This document contains no calculations or measurements, only machine-learned estimates of what each named method would give. Some random noise has been added.

Result for the interface between Pb(111) and baddeleyite-type ZrO2(-111) containing 6.0 atoms of Cl per square nanometre (remark: this method failed a lab check: a work of adhesion's change between two substrates), estimated r2SCAN+rVV10 level, work of separation after relaxation: 0.8 J/m².
This section concerns Nb(110) on FeB-type HfSi(210) with 1.1e15 F atoms per square centimetre where the two meet (remark: not checked against measurements), whose relaxed separation energy per unit area in estimated r2SCAN is 0.6 J/m².
Within estimated r2SCAN+rVV10, the work of separation (relaxed separated slabs minus the joined interface, per unit area, with the impurity on its preferred side) for Ti(0001) in contact with NbO(110) (niobium monoxide structure) across an interface containing Cl impurities at 5.3e14 cm⁻² (remark: this method has passed no lab check, and failed one on pairs that react) comes to 2.0 J/m².
Density functional theory with estimated r2SCAN puts the relaxed work of separation for the Ga(010)-on-CoSi(001) (FeSi structure) interface carrying F at 11.5 atoms per nm² (remark: not checked against measurements) at 0.74 J/m2.
Going by estimated r2SCAN, the work of adhesion (energy per area to part the interface into relaxed surfaces, leaving the impurity where the energy is lower) for the Nb(110)-on-zircon-type HfSiO4(101) interface carrying 13.2 atoms/nm² of B (remark: not checked against measurements) should be 0.83 J/m².
For Os(0001) on B-ended TiB2(0001) (aluminium diboride structure) with 7.2 atoms of F per square nanometre between them (remark: not checked against measurements), the estimated r2SCAN relaxed separation energy per unit area is 0.9 J/m².
The estimated r2SCAN value of the relaxed work of separation (cost per unit area of detaching the film, with the impurity on the more favourable face) for an overlayer of Mo(110) on La2O3(0001) (A-type sesquioxide structure) with 1.1e15 H atoms per square centimetre at the buried interface (remark: not checked against measurements) is 0.43 J/m2.
For the Ag(111)/pseudobrookite-type Ta3N5(011) interface with B at an areal density of 11.6 nm^-2 (remark: this method failed its lab check), estimated r2SCAN+rVV10 gives the relaxed work of separation as 1.2 J/m2.
For the Cu(111)/LiTaO3(10-10) (lithium niobate structure) boundary decorated with 1.3e15 Mn atoms per square centimetre (remark: not checked against measurements), we find the estimated r2SCAN relaxed separation work to be about 1.6 J/m².
According to estimated r2SCAN+rVV10, the relaxed work of separation (impurity left on the energetically preferred surface) for an interface holding an amount of C equivalent to 0.93 ML between Ag(001) and C40-type NbSi2(11-21) (remark: this method has passed no lab check, and failed one on pairs that react) equals about 1.1 J/m2.
The estimated r2SCAN functional places the impurity-modified work of separation for the La(111)/rock salt-type TaC(110) interface with an amount of O equivalent to 1.29 ML (remark: not checked against measurements) at about 1.1 J/m².
With the estimated r2SCAN functional, the work of separation for Pt(001) bonded to Si3N4(0001) (β-silicon nitride structure) with S at an areal density of 10.0 nm^-2 in between (remark: not checked against measurements) works out to about 0.2 J/m².
Property: work of adhesion (energy per area to part the interface into relaxed surfaces, leaving the impurity where the energy is lower); system: the Bi(0001)/Al-ended 211 MAX-type Nb2AlC(0001) junction incorporating 2.4 atoms/nm² of H (remark: not checked against measurements); estimated r2SCAN value: 0.74 J/m².
Here the relaxed work of separation (impurity left on the energetically preferred surface) for Ag(001) bonded to β-gallia-type Ga2O3(100) with Mn at 4.3 atoms per nm² in between (remark: this method failed a lab check: a work of adhesion's change between two substrates) is given by estimated r2SCAN+rVV10 as 1.4 J/m².
This section concerns an overlayer of Na(110) on OsB2(110) (ruthenium diboride structure) with N at a coverage of 0.44 ML at the buried interface (remark: not checked against measurements), whose relaxed separation work (lower of the values for leaving the impurity on the film or on the substrate) in estimated r2SCAN is 1.6 J/m2.
Note that the estimated r2SCAN work of separation after relaxation for Os(0001) deposited over 5.7e14 F atoms per square centimetre on C-ended WC(0001) (tungsten carbide structure) (remark: not checked against measurements) is about 0.60 J/m².
